Rough figures, taken from calculations and perturbed at random

approximate HSE06 gives Si substituting for Hf as a nearest neighbour of Nb occupying one Hf site in monoclinic HfO2 a (-2/-3) level measured from the valence band maximum of 5.52 eV.